Output of a DFT surrogate for known or invented materials

Crystal & Symmetry & System & Theory & Remark & Result \\
\hline
nickel rhodium titanium oxide Ni$_{8}$Rh$_{15}$TiO$_{32}$ & Cm & - & ML-r²SCAN+U and HSE06 & - & ε(0) 10.7 \\
Hf-La-Zn compound HfLaZn & Pnma & paired La-on-Zn and Zn-on-La antisites, charge: 0 & ML-r2SCAN & - & site-exchange energy for two neighboring atoms 1.78 eV \\
Zr$_{3}$C$_{2}$Po & P6$_{3}$/mmc & - & ML-r2SCAN & - & enthalpy of formation -0.85 eV/atom \\
Ru$_{3}$Pd electrode on a-Al$_{2}$O$_{3}$ & - & - & ML-r2SCAN & a learned potential made the glass; this method failed a lab check & metal gate effective work function 4.62 eV \\